{"compound": "Pd2InGa2", "space_group": "P-3m1", "method": "ML-r2SCAN", "product of resistivity and electron mean free path along the least favourable axis [×10⁻¹⁶ Ω m²]": 18.7}
{"compound": "tetragonal praseodymium silver germanide (PrAg₂Ge₂)", "space_group": "I4/mmm", "method": "ML-r2SCAN", "product of resistivity and electron mean free path along the least favourable axis [×10⁻¹⁶ Ω m²]": 23.7}
{"compound": "tetragonal intermetallic Fe₄Cu₅Au", "space_group": "P4/mmm", "method": "ML-r2SCAN", "product of resistivity and electron mean free path along the least favourable axis [×10⁻¹⁶ Ω m²]": 17.2}
{"compound": "hexagonal intermetallic Rh₂Bi₃", "space_group": "P6₃/mmc", "method": "ML-r2SCAN", "product of resistivity and electron mean free path along the least favourable axis [×10⁻¹⁶ Ω m²]": 18.7}
{"compound": "Mg6Pt5Au", "space_group": "Cmmm", "method": "ML-r2SCAN", "product of resistivity and electron mean free path along the least favourable axis [×10⁻¹⁶ Ω m²]": 17.6}
{"compound": "tetragonal intermetallic Ga₂RhCu", "space_group": "I4/mmm", "method": "ML-r2SCAN", "product of resistivity and electron mean free path along the least favourable axis [×10⁻¹⁶ Ω m²]": 18.3}
{"compound": "tetragonal intermetallic YSc₂Rh₉", "space_group": "P4/mmm", "method": "ML-r2SCAN", "product of resistivity and electron mean free path along the least favourable axis [×10⁻¹⁶ Ω m²]": 9.9}
{"compound": "tetragonal intermetallic Nb₅Pd₄Sn", "space_group": "P4/mmm", "method": "ML-r2SCAN", "product of resistivity and electron mean free path along the least favourable axis [×10⁻¹⁶ Ω m²]": 20.1}
{"compound": "CoCrNi2P4", "space_group": "Pmm2", "method": "ML-r2SCAN", "product of resistivity and electron mean free path along the least favourable axis [×10⁻¹⁶ Ω m²]": 29.4}
{"compound": "Zr2TaNi3", "space_group": "Immm", "method": "ML-r2SCAN", "product of resistivity and electron mean free path along the least favourable axis [×10⁻¹⁶ Ω m²]": 22.8}
{"compound": "monoclinic Be₅Cu₅FeSrY₄", "space_group": "Pc", "method": "ML-r2SCAN", "product of resistivity and electron mean free path along the least favourable axis [×10⁻¹⁶ Ω m²]": 44.1}
{"compound": "SrSm2Ga12CoAu2", "space_group": "P1", "method": "ML-r2SCAN", "product of resistivity and electron mean free path along the least favourable axis [×10⁻¹⁶ Ω m²]": 39.5}
{"compound": "hexagonal strontium nickel boride (SrNi₆B₄)", "space_group": "P6/mmm", "method": "ML-r2SCAN", "product of resistivity and electron mean free path along the least favourable axis [×10⁻¹⁶ Ω m²]": 16.7}
{"compound": "tetragonal intermetallic AuHf₂Pd₂", "space_group": "P4/mbm", "method": "ML-r2SCAN", "product of resistivity and electron mean free path along the least favourable axis [×10⁻¹⁶ Ω m²]": 18.4}
{"compound": "Ge3Ga2Ag3", "space_group": "P-62m", "method": "ML-r2SCAN", "product of resistivity and electron mean free path along the least favourable axis [×10⁻¹⁶ Ω m²]": 18.1}
{"compound": "tetragonal Au₃Cu₃Ge₈La₄Nb₂", "space_group": "P-4m2", "method": "ML-r2SCAN", "product of resistivity and electron mean free path along the least favourable axis [×10⁻¹⁶ Ω m²]": 98}
{"compound": "triclinic Au₃Fe₂RhSn₅Y₂", "space_group": "P1", "method": "ML-r2SCAN", "product of resistivity and electron mean free path along the least favourable axis [×10⁻¹⁶ Ω m²]": 42.5}
{"compound": "FeRh2Au", "space_group": "P4/mmm", "method": "ML-r2SCAN", "product of resistivity and electron mean free path along the least favourable axis [×10⁻¹⁶ Ω m²]": 13.4}
{"compound": "orthorhombic intermetallic BaNiCuGa₅", "space_group": "Imm2", "method": "ML-r2SCAN", "product of resistivity and electron mean free path along the least favourable axis [×10⁻¹⁶ Ω m²]": 20.2}
{"compound": "orthorhombic intermetallic TiOsMg", "space_group": "Ima2", "method": "ML-r2SCAN", "product of resistivity and electron mean free path along the least favourable axis [×10⁻¹⁶ Ω m²]": 36.3}
{"compound": "hexagonal intermetallic ScTi₃Fe₈", "space_group": "P6₃/mmc", "method": "ML-r2SCAN", "product of resistivity and electron mean free path along the least favourable axis [×10⁻¹⁶ Ω m²]": 23.4}
{"compound": "orthorhombic calcium platinum silicide (CaPt₂Si₃)", "space_group": "Cmcm", "method": "ML-r2SCAN", "product of resistivity and electron mean free path along the least favourable axis [×10⁻¹⁶ Ω m²]": 51}
{"compound": "rhombohedral Cu₂MgMn₂Se₂Si₃", "space_group": "R3m", "method": "ML-r2SCAN", "product of resistivity and electron mean free path along the least favourable axis [×10⁻¹⁶ Ω m²]": 253}
{"compound": "orthorhombic intermetallic Sr₁₅La₅Pd₈Ru₄", "space_group": "Pbam", "method": "ML-r2SCAN", "product of resistivity and electron mean free path along the least favourable axis [×10⁻¹⁶ Ω m²]": 87}